Output of a DFT surrogate for real and hypothetical materials (not calculations)

Compound & Method & Remark & Predicted band gap energy by the Tauc method [eV] \\
\hline
amorphous Nb55Ti33Ta12 oxide & ML-r2SCAN with HSE06's shift & a learned potential made the glass; this method failed a lab check & 4.12 \\
non-crystalline Ge–Te–Se (23 at.% Ge, 59 at.% Te and 18 at.% Se) & ML-r2SCAN with HSE06's shift & a learned potential made the glass; this method failed a lab check & 0.75 \\
non-crystalline niobium germanium oxide (Ge/(Nb+Ge) = 0.06) & ML-r2SCAN with HSE06's shift & a learned potential made the glass; this method failed a lab check & 4.16 \\
non-crystalline Si-Sc-Ca-O-N (cation ratio Si:Sc:Ca = 58:28:14, N/(N+O) = 0.45) & ML-r2SCAN with HSE06's shift & a learned potential made the glass; this method failed a lab check & 4.41 \\
amorphous Ti70La30 oxide & ML-r2SCAN with HSE06's shift & a learned potential made the glass; this method failed a lab check & 4.27 \\
non-crystalline hafnium lutetium oxide (Lu/(Hf+Lu) = 0.1) & ML-r2SCAN with HSE06's shift & a learned potential made the glass; this method failed a lab check & 5.48 \\
non-crystalline Ge-Sn-O (cation ratio Ge:Sn = 94:6) & ML-r2SCAN with HSE06's shift & a learned potential made the glass; this method failed a lab check & 4.62 \\
non-crystalline Sn–Se–S (26 at.% Sn, 55 at.% Se and 19 at.% S) & ML-r2SCAN with HSE06's shift & a learned potential made the glass; this method failed a lab check & 1.29 \\